CsRbNaLiCeO4 (space group C2/m, no. 12), T = 300 K / ML-DFT (r2SCAN) / median lifetime of heat-carrying phonons 6 ps